Compound, Functional, Remark, Schottky barrier Φn [eV]
HfNi2Si2/Ge(110) Schottky junction, ML-r2SCAN with HSE06 band edges, this method failed a lab check, 0.55